compound, symmetry, case, functional, remark, result
single-layer PtS2 contacted by Au(100), -, -, ML-r2SCAN+rVV10, -, unrelaxed work of separation 0.9 J/m²
SnHgP2H2O8, Pc, -, ML-hybrid DFT (HSE06), -, estimated band gap 4.1 eV
Sn2O(TiN2), Pccn, V on Sn's site, ML-hybrid DFT (HSE06), further charges may be stable, transition level above valence band (0/-1) 1.1 eV
Ga2O3, C2/m, Cu on Ga's site, ML-r2SCAN with HSE06 band edges, further charges may be stable, transition level above valence band (0/-1) 2.7 eV
Nd2O3, Cmc21, -, ML-DFT (r2SCAN), -, static permittivity 18
a-HfSiO4 with a crystalline RuTi metal gate, -, -, ML-DFT (r2SCAN), a learned potential made the glass, unrelaxed work of separation 2.7 J/m²
GaAs(110)–NbGe2 interface, -, -, ML-DFT (r2SCAN), -, interface energy 1.1 J/m²
melt-quenched amorphous Si0.89Ba0.11OxNy (N/(N+O) = 0.43), -, -, ML-r2SCAN+rVV10, a learned potential made the glass, density 3.1 g/cm³
Ge(111)–Au3Cu interface, -, -, ML-r2SCAN with HSE06 band edges, this method failed a lab check, electron barrier 0.7 eV
"Hg0.125Cd0.875S0.5625Te0.4375/Cd0.8125Hg0.1875Se, strained to ZnTe (001)", -, -, ML-HSE06 + spin-orbit coupling, this method failed a lab check, electron barrier from the first layer into the second -0.3 eV
Ru63Sb, "I4/mmm, #139", -, ML-DFT (r2SCAN), -, energy of formation 0.0 eV/atom
amorphous Ni34La22Y22Hf22 oxide, -, -, ML-r2SCAN with HSE06's shift, a learned potential made the glass; this method failed a lab check, estimated Tauc gap 4.6 eV
CaY2Sb3RhO12, "Ama2, #40", -, ML-r2SCAN and HSE06, -, electronic permittivity 4.4
amorphous Ge22Sn10Se68, -, -, ML-r2SCAN+rVV10, a learned potential made the glass, density 4.4 g/cm³
Pd6NiCuScMg5Y4, "P1, #1", -, ML-DFT (r2SCAN), -, energy of formation -0.6 eV/atom
scandium sesquisulfide, "Pbcn, #60", (100) facet, ML-DFT (r2SCAN), -, ionization energy 6.5 eV